Estimates for ideal, clean interfaces

surrogate r2SCAN+rVV10 run on P63/mmc Ta2GaC(0001) on I4/mcm Zr2Ni(211) finished: work of separation = 4.52 J/m²
surrogate r2SCAN+rVV10 run on Fm-3m Co2MnGe(100) on top of I4/mmm Sr2ZnN2(001) (remark: this method failed a lab check: work of separation) finished: work of separation = 2.37 J/m²
surrogate r2SCAN+rVV10 run on P6_3/mmc Zr(10-11) on top of Pnma LaScO3(100) (remark: this method failed a lab check: work of separation) finished: work of separation = 2.14 J/m²
surrogate r2SCAN+rVV10 run on Pm-3m NiAl(110) on top of Pm-3m FeNi3(100) finished: work of separation = 3.98 J/m²
surrogate r2SCAN+rVV10 run on Fm-3m ThP(100) on top of Pnma LaAsTe(101) (remark: this method failed a lab check: work of separation) finished: work of separation = 0.97 J/m²
surrogate r2SCAN+rVV10 run on Cmcm ZrGe2(001) on P-6m2 MoP(10-11) finished: work of separation = 2.91 J/m²
surrogate r2SCAN+rVV10 run on R-3m CdCl2(0001) on top of P2/c LuTaO4(010) finished: work of separation = 0.27 J/m²
surrogate r2SCAN+rVV10 run on Fm-3m Al(111) on top of I-43d Bi4Si3O12(100) (remark: this method failed a lab check: work of separation) finished: work of separation = 1.54 J/m²
surrogate r2SCAN+rVV10 run on Fm-3m Ir(111) on top of R-3m CaCN2(11-20) (remark: this method failed a lab check: work of separation) finished: work of separation = 1.22 J/m²
surrogate r2SCAN+rVV10 run on I4/mmm Sr4As2O(001) on top of Fd-3m MgIn2S4(100) finished: work of separation = 0.85 J/m²
surrogate r2SCAN+rVV10 run on I4_1/amd Sn(110) on top of Cmcm YSi(001) finished: work of separation = 1.65 J/m²